Q: What does ML-r2SCAN+rVV10 with HSE06 band edges give for Ca2N/WSSe monolayer (S side down) (remark: this method failed a lab check)?
A: The n-type barrier height is 0.49 eV.

Task: estimate the ML-r2SCAN with HSE06 band edges result for Ni2Ga3/AlGaSb2 (001) (remark: this method failed a lab check).
Answer: n-type barrier height 0.48 eV

Q: What does ML-r²SCAN give for the Zr2Si (0 0 1) surface in I4/mcm, no. 140?
A: The surface energy is 2.18 J/m².

Task: estimate the ML-HSE06 + SOC result for In0.1875Al0.8125N/In0.25Ga0.75N on GaN(0001) (remark: this method failed a lab check).
Answer: hole barrier from In0.1875Al0.8125N into In0.25Ga0.75N -0.56 eV

Task: estimate the ML-r²SCAN result for the (11-21) surface of Cd3Ti4Rh6 in P3112.
Answer: surface energy 1.71 J/m²

Task: estimate the ML-r²SCAN result for In3AlP4 in Cm (at 300 K).
Answer: lattice thermal conductivity without isotope scattering 35 W m-1 K-1

Task: estimate the ML-HSE result for the point defect H_i in Nb2MgO6 in P42/mnm, no. 136 (remark: further charges may be stable).
Answer: (+/0) charge transition level above the VBM 3.39 eV

Q: What does ML-HSE give for C12H12CoP8O2 in P21/c, no. 14?
A: The predicted energy gap is 2.41 eV.